These calculated values have been blurred a little, so none is exact

| Compound | Space group | System | Functional | Remark | Result |
|---|---|---|---|---|---|
| BN | F-43m | O on N's site next to a vacancy of N | approximate HSE06 | O_N–v_N can rearrange into a lower defect; v_N can rearrange into a lower defect | binding energy (positive if they attract) (Fermi level at mid-gap) -0.95 eV |
| magnesium oxide (MgO) | - | Al_Mg-N_O associate | approximate HSE06 | Al_Mg–N_O(+4) may not be converged | binding energy (positive if they attract) (Al_Mg(+1) + N_O(+3) → Al_Mg–N_O(+4)) -0.49 eV |
| alpha-SnO | P4/nmm | N on O's site next to a vacancy of O | approximate HSE06 | - | binding energy (positive if they attract) (Fermi level at the valence band's top) 0.85 eV |
| monoclinic HfO2 | P21/c | Lu on Hf's site next to Sc on Hf's site | approximate HSE06 | the host may rearrange around Lu_Hf–Sc_Hf(+2); the host may rearrange around Sc_Hf(+1) | binding energy (positive if they attract) (Lu_Hf(+1) + Sc_Hf(+1) → Lu_Hf–Sc_Hf(+2)) 0.97 eV |
| alpha-quartz SiO2 | P3221 | N on O's site next to N on O's site | approximate HSE06 | the host may rearrange around N_O–N_O(0); N_O–N_O(0) may not be converged | binding energy (positive if they attract) (N_O(0) + N_O(0) → N_O–N_O(0)) 1.13 eV |
| aluminum nitride (AlN) | - | Zr_Al-V_N associate | approximate HSE06 | - | binding energy (positive if they attract) (Zr_Al(-1) + v_N(-1) → Zr_Al–v_N(-2)) 3.4 eV |
| β-gallium oxide | - | Li_Ga-Ti_Ga associate | approximate HSE06 | - | binding energy (positive if they attract) (Li_Ga(+1) + Ti_Ga(+1) → Li_Ga–Ti_Ga(+2)) -0.29 eV |
| sinoite (disilicon dinitride oxide) | - | F_O-P_Si associate | approximate HSE06 | the host may rearrange around F_O(0) | binding energy (positive if they attract) (F_O(0) + P_Si(+1) → F_O–P_Si(+1)) 1.44 eV |
| anatase (titanium dioxide) | - | N_O-N_O associate | approximate HSE06 | a level of N_O–N_O may be missing | binding energy (positive if they attract) (Fermi level at the conduction band's bottom) -0.23 eV |
| zircon (ZrSiO4) | - | V_O-V_O associate | approximate HSE06 | - | binding energy (positive if they attract) (between neutral defects) 0.64 eV |
| HfSiO4 | I41/amd | Si on Hf's site next to Ti on Hf's site | approximate HSE06 | - | binding energy (positive if they attract) (Si_Hf(+1) + Ti_Hf(0) → Si_Hf–Ti_Hf(+1)) 0.6 eV |
| diamond (carbon) | - | Be_C-Be_C associate | approximate HSE06 | - | binding energy (positive if they attract) (Be_C(0) + Be_C(0) → Be_C–Be_C(0)) 2.62 eV |
| gallium nitride (GaN) | - | V_N-H_i associate | approximate HSE06 | the atom fills the vacancy | binding energy (positive if they attract) (Fermi level at the valence band's top) 0.13 eV |
| sapphire (alumina) | - | Ga_Al-Mg_Al associate | approximate HSE06 | - | binding energy (positive if they attract) (Ga_Al(0) + Mg_Al(0) → Ga_Al–Mg_Al(0)) -0.07 eV |
| wurtzite beryllium oxide | P63mc, no. 186 | V_O-H_i associate | approximate HSE06 | - | binding energy (positive if they attract) (v_O(0) + H_i(-1) → v_O–H_i(-1)) 0.69 eV |
| silicon (Si) | - | Au_Si-H_i associate | approximate HSE06 | - | binding energy (positive if they attract) (Fermi level at the conduction band's bottom) 1.35 eV |
| cubic Y2O3 | Ia-3 | Si on Y's site next to a vacancy of Y | approximate HSE06 | Si_Y–v_Y(+2) can rearrange into a lower defect; the host may rearrange around Si_Y–v_Y(+2); a lower state of Si_Y–v_Y(+2) may be missing; the host may rearrange around v_Y(+1) | binding energy (positive if they attract) (Si_Y(+1) + v_Y(+1) → Si_Y–v_Y(+2)) 1.53 eV |
| gallium arsenide (GaAs) | - | C_As-Li_i associate | approximate HSE06 | - | binding energy (positive if they attract) (C_As(-1) + Li_i(+1) → C_As–Li_i(0)) 0.78 eV |
| IGZO (InGaZnO4) | P2/m, no. 10 | Mg_Zn-Si_Ga associate, modeled as an ordered alloy | approximate HSE06 | - | binding energy (positive if they attract) (Fermi level at the valence band's top) -0.32 eV |
| ordered Hf0.5Zr0.5O2 | Pc, no. 7 | C_O-Sc_Hf associate, modeled as an ordered alloy | approximate HSE06 | - | binding energy (positive if they attract) (between neutral defects) 3.29 eV |
| baddeleyite (zirconia) | - | C_O-H_i associate | approximate HSE06 | - | binding energy (positive if they attract) (C_O(+2) + H_i(+1) → C_O–H_i(+3)) 1.23 eV |
| gallium antimonide (GaSb) | - | Be_Ga-V_Sb associate | approximate HSE06 | v_Sb can rearrange into a lower defect | binding energy (positive if they attract) (Be_Ga(-1) + v_Sb(+1) → Be_Ga–v_Sb(0)) 0.37 eV |
| zinc-blende SiGe | F-43m | vacancy of Ge next to interstitial O, an ordered alloy | approximate HSE06 | v_Ge–O_i can rearrange into a lower defect; v_Ge(-1) can rearrange into a lower defect | binding energy (positive if they attract) (Fermi level at mid-gap) 2.62 eV |
| rutile SnO2 | P42/mnm | Al on Sn's site next to Zn on Sn's site | approximate HSE06 | the host may rearrange around Al_Sn–Zn_Sn(-1) | binding energy (positive if they attract) (Al_Sn(-1) + Zn_Sn(0) → Al_Sn–Zn_Sn(-1)) 1.03 eV |